Output of a DFT surrogate for possibly hypothetical materials (not calculations):

MoOS in P-3m1, #164, molybdenum vacancy (V_Mo) by ML-DFT-HSE06 (remark: further charges may be stable) -> E(0/-1) - E_VBM 0.5 eV
MoTe2 in P-6m2, #187, molybdenum-site tin (Sn_Mo) by ML-DFT-HSE06 (remark: further charges may be stable) -> E(0/-1) - E_VBM 0.6 eV
ZnMoTeO6 in P2_12_12, #18, oxygen-site nitrogen (N_O) by ML-r2SCAN+rVV10 with HSE06 band edges (remark: further charges may be stable) -> E(0/-1) - E_VBM 1.3 eV
GeTe in R3m, Ge on Te's site by ML-DFT-HSE06 (remark: further charges may be stable) -> E(0/-1) - E_VBM 0.0 eV
SrSe in Fm-3m, #225, strontium-site lithium (Li_Sr) by ML-r2SCAN+rVV10 with HSE06 band edges (remark: further charges may be stable) -> E(0/-1) - E_VBM 0.5 eV
CsCuPTeSe2 in P2_1/c, #14, copper vacancy (V_Cu) by ML-r2SCAN+rVV10 with HSE06 band edges (remark: further charges may be stable) -> E(0/-1) - E_VBM 0.3 eV
NaGaO2 in R-3m, #166, sodium antisite on the gallium site (Na_Ga) by ML-r2SCAN with HSE06 band edges (remark: further charges may be stable) -> E(0/-1) - E_VBM 1.3 eV
Ba3PtS2 in I4/mmm, #139, sulfur-site chlorine (Cl_S) by ML-r2SCAN with HSE06 band edges (remark: further charges may be stable) -> E(0/-1) - E_VBM 2.6 eV